Approximate values: calculated results with some random noise added.

[approximate DFT-HSE06] The migration barrier (in all three dimensions) for Al hopping between interstitial positions in diamond-cubic carbon (+3 charge state) is 1.4 eV.
Question: For Br hopping between interstitial positions in rhombohedral lithium tantalate (-1 charge state) (remark: In r2SCAN another form that isn't compact lies up to 0.5 eV below the one that the barrier counts from; The lowest form's or the saddle's largest moves, in the smaller cell and then in HSE06, add up to over 0.8 Å, so HSE06's value is less sure), what is the migration barrier (in all three dimensions) in approximate DFT-r2SCAN? Answer: about 1.8 eV.
Q: What is the approximate DFT-HSE06 migration barrier (within the (0 0 1) plane) for Si hopping between interstitial positions in wurtzite beryllium oxide (neutral) (remark: The test that the top is a first-order saddle didn't settle)? A: about 0.20 eV.
If approximate DFT-r2SCAN is used for Na hopping between interstitial positions in tetragonal tin monoxide (+1 charge state), the resulting migration barrier (within the (0 0 1) plane) is about 0.58 eV.
In approximate DFT-HSE06, the migration barrier (along [0 0 1]) associated with S hopping between interstitial positions in α-quartz silica (neutral) is 1.00 eV.
Checked the approximate DFT-r2SCAN migration barrier (along [0 0 1]) for Mo hopping between interstitial positions in zircon-type ZrSiO4 (+2 charge state, unpaired electrons: 2) and got 0.95 eV.
Applied to H hopping between interstitial positions in tetragonal zirconium dioxide (-1 charge state), approximate DFT-r2SCAN gives the migration barrier (in all three dimensions) as about 0.82 eV.
In the approximate DFT-r2SCAN description of vacancy-assisted diffusion of substitutional Al on B sites in zinc blende boron arsenide (-3 charge state) (remark: The r2SCAN search in 216 sites also met a path whose top is at only about 3.4 eV), the migration barrier (in all three dimensions) is about 3.7 eV.
